Provenance: each value below was estimated by a machine-learned model emulating the named method, and none was calculated or measured. Some random noise has been added.

For the segregation energy per dopant atom of one Ti atom in an interstitial position sitting between the Al0.6Nd0.4O1.5 film and the Si(001) surface (remark: an idealized interface; a learned potential made the glass), estimated DFT-r2SCAN yields -1.43 eV.
We report the estimated DFT-r2SCAN interface segregation energy for Ga substituting for Si at the Si(110) face beneath a layer of TaB2 (remark: an idealized interface) as about -0.77 eV.
Next is Mg occupying one Ge site at the interface of SrSi on Ge(001) (remark: an idealized interface), where estimated DFT-r2SCAN puts the energy of segregation (dopant at the optimal interface site minus dopant in the semiconductor) at -1.7 eV.
For an interstitial Na atom at the interface of Ti3Ir on Si(110) (remark: an idealized interface), the best-site segregation energy at the estimated DFT-r2SCAN level of theory is about -0.6 eV.
The table lists the estimated DFT-r2SCAN segregation energy per dopant atom for interstitial C placed at the La2Ni3-on-Si(001) interface (remark: an idealized interface) as -2.9 eV.
